Estimated by a model fitted to DFT

α-quartz SiO2 (space group P3221), Ag hopping between interstitial positions, charge state +2 by ML-estimated r2SCAN -> migration barrier 0.18 eV
zinc-blende GaP (space group F-43m), Br hopping between interstitial positions, charge state -1 by estimated r2SCAN -> migration barrier 0.92 eV
zinc-blende CdTe (space group F-43m), diffusion of the Si_Cd-V_Cd complex, charge state -2 by ML-estimated r2SCAN -> migration barrier 1.64 eV
monoclinic HfO2 (space group P21/c), diffusion of the P_O-V_O complex, charge state -1 by surrogate HSE06 -> migration barrier 3.19 eV
tetragonal SnO (space group P4/nmm), Hf hopping between interstitial positions, charge state +4 by surrogate r2SCAN -> migration barrier 1.26 eV
Ga2O3 (space group C2/m), W migration by the interstitial mechanism, β-phase, charge +4 by ML-predicted r2SCAN -> migration barrier 1.36 eV
bcc Mo (space group Im-3m), diffusion of the S_Mo-V_Mo complex by surrogate r2SCAN -> migration barrier 1.42 eV
4H-SiC (space group P63mc), diffusion of the N_C-V_C complex, charge state +3 by ML-estimated HSE06 -> migration barrier 4.65 eV
orthorhombic YF3 (space group Pnma), Zr hopping between interstitial positions, charge state +2 by estimated r2SCAN -> migration barrier 1.6 eV
diamond-cubic C (space group Fd-3m), diffusion of the Zr_C-V_C complex, charge state +2 by ML-predicted r2SCAN -> migration barrier 9.82 eV
bulk 2H-WS2 (space group P63/mmc), Cl hopping between interstitial positions, charge state -1 by ML-predicted r2SCAN -> migration barrier 0.77 eV
TaC (space group Fm-3m), P migration by the vacancy mechanism, rock-salt, on C's site, paired with a vacancy of C by surrogate r2SCAN -> migration barrier 3.76 eV
diamond-cubic Si (space group Fd-3m), Pd hopping between interstitial positions, charge state +2 by ML-r2SCAN -> migration barrier 0.73 eV
zinc-blende ZnTe (space group F-43m), Zr hopping between interstitial positions, charge state +4 by estimated HSE06 -> migration barrier 1.77 eV
GeO2 (space group P42/mnm), Nb migration by the interstitial mechanism, rutile, charge +3 by estimated HSE06 -> migration barrier 1.81 eV
ordered ferroelectric HfZrO4 (space group Pc), Ar hopping between interstitial positions, charge state 0 by ML-r2SCAN -> migration barrier 1.54 eV
zinc-blende ZnS (space group F-43m), diffusion of the Al_Zn-V_Zn complex, charge state -1 by ML-estimated HSE06 -> migration barrier 1.64 eV
rutile SnO2 (space group P42/mnm), diffusion of the Y_Sn-V_Sn complex, charge state -5 by estimated r2SCAN -> migration barrier 2.74 eV
fcc Ag (space group Fm-3m), diffusion of the In_Ag-V_Ag complex by estimated r2SCAN -> migration barrier 0.81 eV
cuprite Cu2O (space group Pn-3m), In hopping between interstitial positions, charge state +3 by estimated r2SCAN -> migration barrier 0.74 eV
InGaAs2 (space group P-4m2), Zn migration by the interstitial mechanism, ordered zinc-blende, charge 0 by estimated r2SCAN -> migration barrier 0.57 eV
rutile TiO2 (space group P42/mnm), Ge hopping between interstitial positions, charge state +2 by estimated HSE06 -> migration barrier 0.8 eV
InGaZnO4 (space group P2/m), Te migration by the interstitial mechanism, ordered crystalline, charge 0 by surrogate r2SCAN -> migration barrier 0.67 eV
zinc-blende InP (space group F-43m), I hopping between interstitial positions, charge state -1 by ML-HSE06 -> migration barrier 1.04 eV